Rough figures, taken from calculations and perturbed at random

[approximate HSE06] wurtzite AlN, nearest-neighbor Li_{Al}–S_{N} pair: binding energy of the complex (isolated defects minus complex) for Li_{Al}^{0} + S_{N}^{+1} ⇌ (Li_{Al}–S_{N})^{+1} = 1.28 eV